GaSb/In$_{0.3125}$Al$_{0.6875}$P heterojunction, coherently strained to (001)-oriented In$_{0.8125}$Al$_{0.1875}$P; ML-HSE06+SOC (remark: this method failed a lab check); ΔE$_v$ (first layer relative to the second layer): 1.56 eV
YbZrSi4NiRh2 (P-4m2), (001) surface; ML-r²SCAN; work function φ: 3.00 eV